These calculated values have been blurred a little, so none is exact

zinc-blende carborundum, aluminum incorporated on the silicon sublattice next to boron incorporated on the carbon sublattice (Al_Si–B_C) / approximate hybrid DFT (HSE06) / binding energy (positive if they attract) (Fermi level at the conduction band's bottom) -1.04 eV